Machine-learning estimates, not calculations

[ML-predicted HSE06] monoclinic HfO2 (P21/c), Li on the Hf sublattice as a nearest neighbour of Li substituting for Hf: pair binding energy (Li_Hf(-3) + Li_Hf(-1) → Li_Hf–Li_Hf(-4)) = 0.36 eV
[surrogate HSE06] 4H-SiC, As on Si's site next to interstitial Fe: fixed-charge binding energy (q = +2) = -0.56 eV